Machine-learning estimates, not calculations

| formula | theory | work of separation per unit area [J m⁻²] |
|---|---|---|
| Pm-3m BaNbO3(111) on Fm-3m Pb(100) | ML-estimated r²SCAN+rVV10 | 1.58 |